Estimates, from a fitted model

compound | ML-estimated lattice constant c [Å]
P63 Ce3InNiS7 6.31
RbLa(SO3)2 (P6_3mc, no. 186) 9.02
P63/mmc Ca3CeRu2O9 11.26
I4/mmm NaNi2As2 11.06
Ca0.82Al0.324Sc0.081Ge0.775O3 (R-3, no. 148) 7.97
EuMnSbO (P4/nmm, no. 129) 10.80
cesium potassium gadolinium oxide (Cs0.1K0.9GdO2) (R-3m, no. 166) 19.94
P6/mmm Tb2Fe0.72Ba0.18Si2.94 5.78
R-3m Y0.62Gd0.38Ni3 26.13
P-3m1 Rb2MoF6 6.03
La11In6Sn4 intermetallic (I4/mmm, no. 139) 11.24
holmium platinum germanide (HoPtGe3) (I4mm, no. 107) 10.86
I41/amd Dy4Si2Te3O7 11.70
zirconium erbium nickel antimonide (ZrEr2Ni4Sb4) (I-42m, no. 121) 9.00
Ti0.228La0.012V0.17Zr0.17Mn0.17Co0.17Fe0.08 (P6_3/mmc, no. 194) 7.95
RbGa2.98Sn0.02 intermetallic (I-4m2, no. 119) 14.71